Predictions of a model fitted to DFT for known or invented materials (not first-principles results):

Within ML-DD-RSH-CAM, S on Co's site in Zn2Co3IrS8 [P4332] (remark: further charges may be stable) is found to have a transition level above valence band (0/-1) of 1.41 eV.
A carbon-for-nitrogen substitution in pyrite PtN₂ was studied in ML-r2SCAN with HSE06 band edges (remark: further charges may be stable), where its transition level above valence band (0/-1) equals 0.11 eV.